# Learned estimates of DFT results for known or invented materials (not simulated directly)

Crystal	Symmetry	Functional	Predicted band gap [eV]
K4LaCe2YO8	C2/c	ML-HSE06	2.49
Y2Ti3O7S2	Cmc2_1	ML-HSE06	2.17
copper(I) fluoride	P2/c	ML-HSE06	1.46
Li2PbTeSe4	Cm	ML-HSE06	1.09